These calculated values have been blurred a little, so none is exact

[approximate r2SCAN] HfO2 (space group P21/c), He in interstitial configuration with charge 0, monoclinic: rate-limiting migration barrier (within the (1 0 0) plane) = 1.78 eV